These calculated values have been blurred a little, so none is exact

approximate r2SCAN predicts that vacancy-mediated gallium diffusion in Au [Fm-3m] (fcc, on Au's site, paired with a vacancy of Au) has a migration barrier (in all three dimensions) of 1.13 eV.

approximate HSE06 predicts that a complex of F substituting for O and a missing O atom in rutile SnO2 [P42/mnm] has a E_C − ε(+3/+1) of 0.73 eV.

approximate HSE06 predicts that the V_Ge-H_i complex in rutile GeO2 (remark: v_Ge–H_i can rearrange into a lower defect; v_Ge(-4) may not be converged; v_Ge can rearrange into a lower defect) has a binding energy (positive if they attract) (Fermi level at the conduction band's bottom) of 3.32 eV.

approximate r2SCAN predicts that N on the Se site paired with a Se vacancy with charge -1 in zinc-blende ZnSe has a migration barrier (in all three dimensions) of 2.61 eV.

approximate HSE06 predicts that F on O's site next to a vacancy of Al in α-Al2O3 has a location of ε(0/-1) above the valence band edge of 1.09 eV.

approximate r2SCAN predicts that P(i) [-1] in SiGe [F-43m] (ordered zinc-blende) has an activation energy for migration (in all three dimensions) of 0.43 eV.

approximate HSE06 gives the Ga_Zr-Hf_Zr pair in monoclinic ZrO2 a reaction energy gain for Ga_Zr(0) + Hf_Zr(0) → Ga_Zr–Hf_Zr(0) of 0.25 eV.

approximate HSE06 predicts that a complex of a single Mg atom replacing Hf and substitutional Mg on the Hf site at nearest-neighbour separation in ferroelectric orthorhombic HfO2 (remark: the host may rearrange around Mg_Hf–Mg_Hf(0)) has a CBM-referenced depth of ε(0/-2) of 4.93 eV.

approximate r2SCAN gives diffusing N interstitials [-1] in GaSb (zinc-blende) (remark: r2SCAN's barrier changed by -0.35 eV from the smaller supercell to the larger, so it may not be converged in the cell's size; The final single points moved r2SCAN's barrier by +0.31 eV, so it depends on the k-points, or on which electronic state a run finds) a diffusion barrier (in all three dimensions) of 1.1 eV.

approximate HSE06 gives a complex of a Ga atom occupying a Si site and a Cr_i interstitial in diamond cubic Si a E_B (neutral) of 1.68 eV.

approximate HSE06 predicts that Si occupying one Zn site in the first coordination shell of Si occupying one Zn site in wurtzite ZnO (remark: Si_Zn–Si_Zn(+4) may not be converged; at or just beyond a band edge in HSE06) has a position of the +4/+2 level above the VBM of 2.18 eV.

approximate r2SCAN gives Cl_O + V_O complex in charge state +3 in wurtzite BeO (remark: The guest and the vacancy have formal charges of one sign, so they may repel, and be kept together only by the definition) a migration barrier (within the (0 0 1) plane) of 2.69 eV.

approximate HSE06 predicts that the Cd_Ga-S_P pair in zinc-blende GaP has a complex binding energy with E_F at the valence band's top of 0.93 eV.

approximate HSE06 gives F on O's site next to Mg on Ga's site in β-Ga2O3 [C2/m] a complex binding energy with E_F at mid-gap of 0.94 eV.

approximate r2SCAN predicts that vacancy-assisted Ta on Co sites (with V_Co) in Co [P63/mmc] (hcp) has a kinetic barrier to long-range diffusion (in all three dimensions) of 1.15 eV.

approximate HSE06 predicts that C on N's site next to C on Si's site in β-Si3N4 has a -1/-3 charge-state transition energy above the VBM of 4.67 eV.